ML-PBEsol+U gives RhLaBa3O6 (space group R-3c, No. 167) (remark: without LO-TO splitting) a maximum zone-center phonon frequency (no LO-TO splitting) of 519 cm-1. ML-r2SCAN+rVV10 predicts that In2Te2Se (space group I41md) (remark: without LO-TO splitting) has a maximum zone-center phonon frequency (no LO-TO splitting) of 232 cm-1. ML-r2SCANh gives ZnWO4 (zinc tungstate) (space group P2, No. 3) (remark: without LO-TO splitting) a maximum zone-center phonon frequency (no LO-TO splitting) of 923 cm-1. ML-r2SCANh gives Rb3InO3 (space group C2/m) (remark: without LO-TO splitting) a maximum zone-center phonon frequency (no LO-TO splitting) of 577 cm-1. ML-r2SCAN gives TiSbTe4 (space group P4/mcc) (remark: without LO-TO splitting) a maximum zone-center phonon frequency (no LO-TO splitting) of 236 cm-1. ML-r2SCAN gives Sc2UN (space group Cmmm, No. 65) (remark: without LO-TO splitting) a maximum zone-center phonon frequency (no LO-TO splitting) of 497 cm-1. ML-r2SCAN predicts that Y2CuO4 (space group Pnma, No. 62) (remark: without LO-TO splitting) has a maximum zone-center phonon frequency (no LO-TO splitting) of 666 cm-1. ML-r2SCANh predicts that Rh5Ga3I9O33 (space group C2, No. 5) (remark: without LO-TO splitting) has a maximum zone-center phonon frequency (no LO-TO splitting) of 824 cm-1. ML-r2SCAN predicts that CaAs3 (space group P-1, No. 2) (remark: without LO-TO splitting) has a maximum zone-center phonon frequency (no LO-TO splitting) of 272 cm-1. ML-r2SCAN+rVV10 predicts that K3SbS3 (potassium thioantimonite) (space group P213, No. 198) (remark: without LO-TO splitting) has a maximum zone-center phonon frequency (no LO-TO splitting) of 339 cm-1. ML-r2SCAN+U predicts that ZnV5O11 (space group Fdd2, No. 43) (remark: without LO-TO splitting) has a maximum zone-center phonon frequency (no LO-TO splitting) of 922 cm-1. ML-r2SCAN gives Rh3O4F (space group P2/c, No. 13) (remark: without LO-TO splitting) a maximum zone-center phonon frequency (no LO-TO splitting) of 671 cm-1. ML-r2SCAN predicts that Sr2La4Mg2Ge2Ru3 (space group P4/mmm, No. 123) (remark: without LO-TO splitting) has a maximum zone-center phonon frequency (no LO-TO splitting) of 278 cm-1. ML-r2SCAN+rVV10 predicts that LaTl2HPb4Cl12 (space group P-1, No. 2) (remark: without LO-TO splitting) has a maximum zone-center phonon frequency (no LO-TO splitting) of 955 cm-1. ML-r2SCAN gives Rh3Mo (space group P63/mmc, No. 194) (remark: without LO-TO splitting) a maximum zone-center phonon frequency (no LO-TO splitting) of 233 cm-1. ML-r2SCAN+rVV10 gives Rh(NH3)3Cl3 (space group P21/m) (remark: without LO-TO splitting) a maximum zone-center phonon frequency (no LO-TO splitting) of 3570 cm-1. ML-r2SCANh predicts that EuSbO2Br (space group Cmcm, No. 63) (remark: without LO-TO splitting) has a maximum zone-center phonon frequency (no LO-TO splitting) of 601 cm-1. ML-r2SCAN+rVV10 gives YCF7 (space group P-3, No. 147) (remark: without LO-TO splitting) a maximum zone-center phonon frequency (no LO-TO splitting) of 1241 cm-1. ML-r2SCAN predicts that Si2CN4 (space group P63/m, No. 176) (remark: without LO-TO splitting) has a maximum zone-center phonon frequency (no LO-TO splitting) of 2205 cm-1. ML-r2SCANh gives SrBiO5N (space group Cm, No. 8) (remark: without LO-TO splitting) a maximum zone-center phonon frequency (no LO-TO splitting) of 1465 cm-1. ML-HSE06 predicts that B2Si2O7 (space group Fd-3m) (remark: without LO-TO splitting) has a maximum zone-center phonon frequency (no LO-TO splitting) of 1217 cm-1. ML-r2SCANh gives Ca2TiTa2O12B2 (space group R-3, No. 148) (remark: without LO-TO splitting) a maximum zone-center phonon frequency (no LO-TO splitting) of 1199 cm-1. ML-r2SCAN+rVV10 gives Rb2CuCl4 (rubidium tetrachlorocuprate) (space group Pnma, No. 62) (remark: without LO-TO splitting) a maximum zone-center phonon frequency (no LO-TO splitting) of 325 cm-1. ML-HSE06 gives MgAs2O4 (space group Cmm2, No. 35) (remark: without LO-TO splitting) a maximum zone-center phonon frequency (no LO-TO splitting) of 846 cm-1. ML-r2SCAN gives Al2FeGe (space group I4mm, No. 107) (remark: without LO-TO splitting) a maximum zone-center phonon frequency (no LO-TO splitting) of 420 cm-1. ML-r2SCAN gives Hf3GdCa3Li3P8O32 (space group P-1, No. 2) (remark: without LO-TO splitting) a maximum zone-center phonon frequency (no LO-TO splitting) of 1209 cm-1. ML-r2SCAN+rVV10 gives GeTe2Cl12 (space group Pnnm, No. 58) (remark: without LO-TO splitting) a maximum zone-center phonon frequency (no LO-TO splitting) of 394 cm-1. ML-r2SCAN gives Ag4Sr4SeS3F4 (space group P4/nmm, No. 129) (remark: without LO-TO splitting) a maximum zone-center phonon frequency (no LO-TO splitting) of 341 cm-1. ML-r2SCAN gives Ru2Pd5Co3 (space group P4/nmm, No. 129) (remark: without LO-TO splitting) a maximum zone-center phonon frequency (no LO-TO splitting) of 256 cm-1. ML-r2SCAN predicts that SrRa2BaF8 (space group I222, No. 23) (remark: without LO-TO splitting) has a maximum zone-center phonon frequency (no LO-TO splitting) of 332 cm-1. ML-r2SCAN+rVV10 predicts that C14H19ClO (space group P21/m, No. 11) (remark: without LO-TO splitting) has a maximum zone-center phonon frequency (no LO-TO splitting) of 3216 cm-1. ML-r2SCAN+rVV10 gives Gd6Y4C5I10 (space group P21) (remark: without LO-TO splitting) a maximum zone-center phonon frequency (no LO-TO splitting) of 843 cm-1.